# Estimates from a network trained on simulations for possibly hypothetical materials

ML-r2SCAN+U and HSE06 run on orthorhombic Mg9Fe8Ge4S11O21 in No. 25 finished: low-frequency dielectric constant = 10.8
ML-r²SCAN run on FeTa4O11 in C2 finished: low-frequency dielectric constant = 37.0
ML-r2SCAN+U run on trigonal Mo3Si2O13 in No. 157 finished: low-frequency dielectric constant = 8.9
ML-r²SCAN run on orthorhombic KTb2CuS4 in No. 63 finished: low-frequency dielectric constant = 14.1
ML-r²SCAN run on orthorhombic K2Mg9Mn7H57 in No. 33 finished: low-frequency dielectric constant = 10.7
ML-r²SCAN run on Ag3AsS2 in I41/a finished: low-frequency dielectric constant = 14.1
ML-r2SCAN and HSE06 run on K3RuWO7 in P-1 finished: low-frequency dielectric constant = 16.6
ML-r2SCAN and r2SCAN+rVV10 run on rhombohedral Tl4BaS7 in No. 160 finished: low-frequency dielectric constant = 22.3
ML-r²SCAN run on Y2MgNSe2F in P1 finished: low-frequency dielectric constant = 15.7
ML-r2SCAN+rVV10 and HSE06 run on trigonal RbMnRhCl6 in No. 149 finished: low-frequency dielectric constant = 5.11
ML-r2SCAN+U and PBEsol+U run on monoclinic LiMgCrVO4 in No. 10 finished: low-frequency dielectric constant = 13.9
ML-r2SCANh run on tetragonal Pr2Be2O5 in No. 136 finished: low-frequency dielectric constant = 20.8
ML-r2SCAN+rVV10 run on tetragonal PbGeClF3 in No. 113 finished: low-frequency dielectric constant = 29.8
ML-r²SCAN run on monoclinic LaCuAl5O10 in No. 14 finished: low-frequency dielectric constant = 12.2
ML-HSE run on cubic ordered Si1.75Ge0.25Ir2O7 in No. 227 finished: low-frequency dielectric constant = 9.3
ML-r²SCAN run on SrLaAl3O7 in Cmm2 finished: low-frequency dielectric constant = 10.6
ML-r²SCAN run on monoclinic ordered Sr0.5Ca0.5F2 in No. 14 finished: low-frequency dielectric constant = 8.5
ML-HSE run on tetragonal CsClO4 (cesium perchlorate) in No. 88 finished: low-frequency dielectric constant = 5.37
ML-r2SCAN+U and HSE06 run on CaNiAl4O8 in P21 finished: low-frequency dielectric constant = 10.0
ML-r2SCAN and HSE06 run on orthorhombic RhTaO4 in No. 30 finished: low-frequency dielectric constant = 20.5
ML-r2SCAN and r2SCAN+rVV10 run on monoclinic YCuO2 in No. 11 finished: low-frequency dielectric constant = 10.8
ML-r2SCAN and HSE06 run on monoclinic Pr2Cu2O5 in No. 12 finished: low-frequency dielectric constant = 16.4
ML-r²SCAN run on monoclinic LaYO3 (lanthanum yttrium oxide) in No. 11 finished: low-frequency dielectric constant = 13.9
ML-r2SCAN and r2SCAN+rVV10 run on monoclinic Co2InBrSe4 in No. 8 finished: low-frequency dielectric constant = 15.9